MoNi2Pt6 (space group P-31m, no. 162), (21-31) facet by ML-r2SCAN -> vacuum work function 5.3 eV
Hg3BeS4 (space group P-43m) by ML-r2SCAN -> high-frequency dielectric constant 8.0
Fe57Zr30Ta6B7 glass (at.%) by ML-r2SCAN (remark: a learned potential made the glass) -> density (d) 7.8 g/cm³
Cr2As5At2Pd3I3 (space group Pmmn, no. 59) by ML-r2SCAN+rVV10 -> modulus of elasticity in shear 16 GPa